Q: What does ML-r2SCAN+rVV10 give for AgTlIn2Te2Se2 [C2] (at 300 K)?
A: The frequency at 90% cumulative lattice thermal conductivity is 85 cm^-1.

Task: estimate the ML-r2SCAN+U result for CrTaF6 [R-3] (at 300 K).
Answer: frequency at 90% cumulative lattice thermal conductivity 210 cm^-1

Task: estimate the ML-r2SCAN result for MgAs2O6 [P3] (at T = 300 K).
Answer: frequency at 90% cumulative lattice thermal conductivity 219 cm^-1

Q: What does ML-r2SCAN give for BeLu4BaO8 [Pm] (at T = 300 K)?
A: The frequency at 90% cumulative lattice thermal conductivity is 167 cm^-1.

Task: estimate the ML-r2SCAN result for Al5AgS8 [Cm] (at T = 300 K).
Answer: frequency at 90% cumulative lattice thermal conductivity 237 cm^-1

Task: estimate the ML-r2SCAN result for LuMn2AgPo4 [I-42m] (at T = 300 K).
Answer: frequency at 90% cumulative lattice thermal conductivity 51.5 cm^-1

Q: What does ML-r2SCAN+rVV10 give for SnAsO3Ba [P2_1/c] (at T = 300 K)?
A: The frequency at 90% cumulative lattice thermal conductivity is 135 cm^-1.

Task: estimate the ML-r2SCAN+U result for Hf2OF4 [P-1] (at T = 300 K).
Answer: frequency at 90% cumulative lattice thermal conductivity 158 cm^-1

Task: estimate the ML-r2SCAN+rVV10 result for BaRbAsS4 [P2_1/m] (at T = 300 K).
Answer: frequency at 90% cumulative lattice thermal conductivity 102 cm^-1

Task: estimate the ML-r2SCAN result for ScCo(AsO4)2 [I-4m2] (at 300 K).
Answer: frequency at 90% cumulative lattice thermal conductivity 252 cm^-1

Q: What does ML-r2SCAN+U+rVV10 give for CrMn4Cs2Cl12 [Pnma] (at T = 300 K)?
A: The frequency at 90% cumulative lattice thermal conductivity is 98 cm^-1.

Q: What does ML-r2SCAN give for CaSeO3 [Pnma] (at 300 K)?
A: The frequency at 90% cumulative lattice thermal conductivity is 178 cm^-1.

Q: What does ML-r2SCAN give for AlInZn3O6 [R3m] (at T = 300 K)?
A: The frequency at 90% cumulative lattice thermal conductivity is 183 cm^-1.

Q: What does ML-r2SCAN+rVV10 give for Bi3Al2Ca9P5 [P-4] (at T = 300 K)?
A: The frequency at 90% cumulative lattice thermal conductivity is 107 cm^-1.

Task: estimate the ML-r2SCAN+rVV10 result for Mn2BaSb2 [I4/mmm] (at T = 300 K).
Answer: frequency at 90% cumulative lattice thermal conductivity 104 cm^-1

Q: What does ML-r2SCAN give for NbYS4 [P2/c] (at T = 300 K)?
A: The frequency at 90% cumulative lattice thermal conductivity is 152 cm^-1.

Q: What does ML-r2SCAN give for Cu2SiS3 [Cmc21] (at 300 K)?
A: The frequency at 90% cumulative lattice thermal conductivity is 64.3 cm^-1.

Q: What does ML-r2SCAN give for In2Ta2PrSr6SbO18 [Ima2] (at T = 300 K)?
A: The frequency at 90% cumulative lattice thermal conductivity is 248 cm^-1.

Q: What does ML-r2SCAN give for In6WO12 [R-3] (at 300 K)?
A: The frequency at 90% cumulative lattice thermal conductivity is 168 cm^-1.

Task: estimate the ML-r2SCAN+rVV10 result for InCsK2As2 [Ibam] (at T = 300 K).
Answer: frequency at 90% cumulative lattice thermal conductivity 105 cm^-1

Task: estimate the ML-r2SCAN result for SrSnTeO6 [P312] (at 300 K).
Answer: frequency at 90% cumulative lattice thermal conductivity 174 cm^-1

Task: estimate the ML-r2SCAN result for SrLa2F8 [Cm] (at 300 K).
Answer: frequency at 90% cumulative lattice thermal conductivity 175 cm^-1

Q: What does ML-r2SCAN+rVV10 give for Te2SO3 [P2_1] (at T = 300 K)?
A: The frequency at 90% cumulative lattice thermal conductivity is 125 cm^-1.

Task: estimate the ML-r2SCAN result for ZnBaB2O5 [C2] (at T = 300 K).
Answer: frequency at 90% cumulative lattice thermal conductivity 117 cm^-1